compound, space group, theory, R at λ = 450 nm [%]
LaHf3TiAlPt8, "P3m1, trigonal", ML-r²SCAN, 46.3